{"compound": "Ga4MoO8", "space_group": "C2/m", "method": "ML-r²SCANh", "total magnetic moment per atom [μB per atom]": 0.00}
{"compound": "Y4GeAs3", "space_group": "Pm-3m", "method": "ML-LDA", "total magnetic moment per atom [μB per atom]": 0.00}
{"compound": "CsRbCdSn", "space_group": "P21", "method": "ML-r²SCANh", "total magnetic moment per atom [μB per atom]": 0.00}
{"compound": "Mg15Zn16AlPTe31", "space_group": "Cm", "method": "ML-HSEsol", "total magnetic moment per atom [μB per atom]": 0.00}